Estimates for ideal, clean interfaces

TiSe(10-10)/YSi(111) interface by ML-predicted r2SCAN+rVV10 => work of separation 1.16 J/m²
trigonal Si3N4(10-10)/Cu3VS4(110) interface by ML-predicted r2SCAN+rVV10 => work of separation 1.53 J/m²
RuAl(110)/La2O2S(01-11) interface by ML-predicted r2SCAN+rVV10 (remark: this method failed a lab check: work of separation) => work of separation 1.34 J/m²
VN(100)/AuZn(111) interface by ML-predicted r2SCAN+rVV10 => work of separation 1.35 J/m²
Hf5Te4(100)/NdPdBi(110) interface by ML-predicted r2SCAN+rVV10 (remark: this method failed a lab check: work of separation) => work of separation 1.03 J/m²
SrMg(110)/RbSmO2(0001) interface by ML-predicted r2SCAN+rVV10 (remark: this method failed a lab check: work of separation) => work of separation 0.15 J/m²
Zr3Te(110)/SrHg(100) interface by ML-predicted r2SCAN+rVV10 => work of separation 2.49 J/m²
LiPd(10-10)/GaAs(100) interface by ML-predicted r2SCAN+rVV10 (remark: this method failed a lab check: work of separation) => work of separation 2.18 J/m²
TaRu(110)/PdTe(10-10) interface by ML-predicted r2SCAN+rVV10 => work of separation 2.94 J/m²
LaZn5(11-21)/YCu5(10-10) interface by ML-predicted r2SCAN+rVV10 => work of separation 2.43 J/m²
Zr(0001)/ThRh3(111) interface by ML-predicted r2SCAN+rVV10 => work of separation 4.4 J/m²
Ta(100)/HfW2(100) interface by ML-predicted r2SCAN+rVV10 => work of separation 5.56 J/m²
Cmme Pb2OClF(001) on I-42m Cu2ZnGeSe4(101) by ML-predicted r2SCAN+rVV10 => work of separation 0.84 J/m²
MgB2(10-11)/YNiSb(100) interface by ML-predicted r2SCAN+rVV10 (remark: this method failed a lab check: work of separation) => work of separation 2.08 J/m²
ZrGe2(010)/SmSI(0001) interface by ML-predicted r2SCAN+rVV10 (remark: this method failed a lab check: work of separation) => work of separation 0.71 J/m²
La2Pd2O5(100)/KMgF3(100) interface by ML-predicted r2SCAN+rVV10 => work of separation 0.68 J/m²
La(111)/NbB(010) by ML-predicted r2SCAN+rVV10 (remark: this method has passed no lab check, and failed one on pairs that react) => work of separation 3.09 J/m²
Ta(111)/RbTbS2(10-14) interface by ML-predicted r2SCAN+rVV10 (remark: this method failed a lab check: work of separation) => work of separation 1.77 J/m²
Cs2ZrCl6(100)/Bi12SiO20(100) interface by ML-predicted r2SCAN+rVV10 => work of separation 0.33 J/m²
B13C2(01-12)/ThRh3(111) interface by ML-predicted r2SCAN+rVV10 => work of separation 4.39 J/m²
Fm-3m TbTe(100) on I4/mmm Ba2HfS4(001) by ML-predicted r2SCAN+rVV10 (remark: this method failed a lab check: work of separation) => work of separation 0.5 J/m²
Co2MnSi(110)/YbPd(110) interface by ML-predicted r2SCAN+rVV10 => work of separation 2.69 J/m²
Li2Te(110)/BiO2(11-1) interface by ML-predicted r2SCAN+rVV10 => work of separation 1.07 J/m²
Pd(100)/Nb21S8(110) interface by ML-predicted r2SCAN+rVV10 => work of separation 4.71 J/m²
Fm-3m Cu(100) on Fm-3m CeO2(111) by ML-predicted r2SCAN+rVV10 (remark: this method failed a lab check: work of separation) => work of separation 1.39 J/m²
A15 W(100)/TbHg(110) interface by ML-predicted r2SCAN+rVV10 => work of separation 3.43 J/m²
TmIn3(100)/HfRu(110) interface by ML-predicted r2SCAN+rVV10 => work of separation 2.93 J/m²
Ir(001)/quartz-structured GeO2(0001) by ML-predicted r2SCAN+rVV10 (remark: this method failed a lab check: a work of adhesion's change between two substrates) => work of separation 0.52 J/m²
Ru5Si3(110)/Pd3Sn(110) interface by ML-predicted r2SCAN+rVV10 => work of separation 4.19 J/m²
Pnnm NiSb2(101) on Fd-3m Ge(100) by ML-predicted r2SCAN+rVV10 (remark: this method failed a lab check: work of separation) => work of separation 1.37 J/m²
Ca(001)/PdSi(011) by ML-predicted r2SCAN+rVV10 (remark: this method has passed no lab check, and failed one on pairs that react) => work of separation 2.35 J/m²
Ti3AlN(100)/InSe(0001) (P6_3/mmc) interface by ML-predicted r2SCAN+rVV10 (remark: this method failed a lab check: work of separation) => work of separation 1.33 J/m²